According to ML-r2SCAN+rVV10, a cubic ZrB₁₂(100)/tetragonal FePt(001) stack, coincidence cell 3 (remark: this method failed a lab check) has a work of separation W_sep of 4.58 J/m2.

According to ML-r2SCAN+rVV10, a cubic Li₂Se(110)/cubic Si(110) stack, coincidence cell 2 (remark: this method failed a lab check) has a work of separation W_sep of 1.24 J/m2.

At the ML-r2SCAN+rVV10 level, a cubic HoTl(100)/tetragonal Sr₄As₂O(110) stack (remark: this method failed a lab check) shows a work of separation W_sep of 1.08 J/m2.

According to ML-r2SCAN+rVV10, I4/mcm Mo2B(001) on I-42d CuInS2(110) (remark: this method failed a lab check) has a work of separation W_sep of 2.79 J/m2.

At the ML-r2SCAN+rVV10 level, Pm-3m TbZn(110) on Pm-3m CsAu(110) (remark: this method failed a lab check) shows a work of separation W_sep of 1.15 J/m2.

According to ML-r2SCAN+rVV10, I4/mmm Cs2HgO2(001) on F-43m CdSe(100), fit 3 (remark: this method failed a lab check) has a work of separation W_sep of 0.50 J/m2.

According to ML-r2SCAN+rVV10, a tetragonal Ni₂B(101)/PbFCl-type BaHBr(001) stack (remark: this method failed a lab check) has a work of separation W_sep of 0.76 J/m2.

At the ML-r2SCAN+rVV10 level, a cubic ZnS(100)/tetragonal BaO₂(001) stack (remark: this method failed a lab check) shows a work of separation W_sep of 0.62 J/m2.

According to ML-r2SCAN+rVV10, a δ-NbN(100)/chalcopyrite CaGeN₂(001) stack (remark: this method failed a lab check) has a work of separation W_sep of 2.19 J/m2.

According to ML-r2SCAN+rVV10, a fcc Pb(100)/ZrSi2-type HfGe₂(021) stack (remark: this method failed a lab check) has a work of separation W_sep of 1.09 J/m2.

According to ML-r2SCAN+rVV10, Fm-3m HoAs(100) on I41/amd ScPO4(110) (remark: this method failed a lab check) has a work of separation W_sep of 0.63 J/m2.

At the ML-r2SCAN+rVV10 level, a tetragonal MgSiAs₂(001)/hexagonal CdS(0001)A stack (remark: this method failed a lab check) shows a work of separation W_sep of 1.63 J/m2.

According to ML-r2SCAN+rVV10, I4/mmm La2O2Te(103) on F-43m BAs(110) (remark: this method failed a lab check) has a work of separation W_sep of 0.64 J/m2.

At the ML-r2SCAN+rVV10 level, an orthorhombic In₄Se₃(010)/tetragonal InGaSb₂(001) [zincblende (100)] stack (remark: this method failed a lab check) shows a work of separation W_sep of 0.45 J/m2.

According to ML-r2SCAN+rVV10, a tetragonal ThOTe(001)/cubic Si(110) stack, coincidence cell 3 (remark: this method failed a lab check) has a work of separation W_sep of 0.57 J/m2.

At the ML-r2SCAN+rVV10 level, Fm-3m NaF(100) on F-43m SiGe(110) (remark: this method failed a lab check) shows a work of separation W_sep of 0.24 J/m2.

According to ML-r2SCAN+rVV10, a cubic Fe₄N(110)/cubic SrTiO₃(110) stack (remark: this method failed a lab check) has a work of separation W_sep of 1.95 J/m2.

At the ML-r2SCAN+rVV10 level, a cubic Rb₂Se(110)/cubic CaSe(100) stack (remark: this method failed a lab check) shows a work of separation W_sep of 0.41 J/m2.

At the ML-r2SCAN+rVV10 level, a rock-salt NaI(100)/trigonal BaMg₂P₂(101̄1) stack (remark: this method failed a lab check) shows a work of separation W_sep of 0.43 J/m2.

At the ML-r2SCAN+rVV10 level, a rhombohedral CdCl₂(0001)/hexagonal ZnO(112̄0) stack (remark: this method failed a lab check) shows a work of separation W_sep of 0.34 J/m2.

According to ML-r2SCAN+rVV10, Fm-3m KF(100) on P63/mmc V2GaC(10-10), fit 4 (remark: this method failed a lab check) has a work of separation W_sep of 0.41 J/m2.

At the ML-r2SCAN+rVV10 level, a rhombohedral RbLaO₂(101̄4)/orthorhombic SnS(100) stack (remark: this method failed a lab check) shows a work of separation W_sep of 0.63 J/m2.

According to ML-r2SCAN+rVV10, an orthorhombic Rb₂PtS₂(011)/monoclinic Ga₂O₃(100) stack (remark: this method failed a lab check) has a work of separation W_sep of 0.47 J/m2.

At the ML-r2SCAN+rVV10 level, P-3m1 BaMg2P2(0001) on C2/m NbSb2(10-1) (remark: this method failed a lab check) shows a work of separation W_sep of 0.64 J/m2.

At the ML-r2SCAN+rVV10 level, a hexagonal Zr(0001)/spinel MgSc₂S₄(100) stack, coincidence cell 2 (remark: this method failed a lab check) shows a work of separation W_sep of 2.09 J/m2.

At the ML-r2SCAN+rVV10 level, a cubic LaCd(100)/cubic ZrO₂(111) stack, coincidence cell 3 (remark: this method failed a lab check) shows a work of separation W_sep of 1.45 J/m2.

At the ML-r2SCAN+rVV10 level, a monoclinic Pd₇Se₂(001)/cubic InP(110) stack (remark: this method failed a lab check) shows a work of separation W_sep of 2.01 J/m2.

According to ML-r2SCAN+rVV10, P63mc InN(11-20) on R-3m CsICl2(11-20) (remark: this method failed a lab check) has a work of separation W_sep of 0.56 J/m2.

According to ML-r2SCAN+rVV10, a hexagonal InN(112̄0)/cubic BP(110) stack (remark: this method failed a lab check) has a work of separation W_sep of 2.00 J/m2.

At the ML-r2SCAN+rVV10 level, an orthorhombic YSi(001)/post-perovskite CaPtO₃(110) stack (remark: this method failed a lab check) shows a work of separation W_sep of 4.21 J/m2.

At the ML-r2SCAN+rVV10 level, a rhombohedral GeSb₂Te₄(0001)/hexagonal AlN(101̄0) stack (remark: this method failed a lab check) shows a work of separation W_sep of 0.54 J/m2.

At the ML-r2SCAN+rVV10 level, a cubic MgPd(110)/cubic Si(110) stack, coincidence cell 2 (remark: this method failed a lab check) shows a work of separation W_sep of 2.54 J/m2.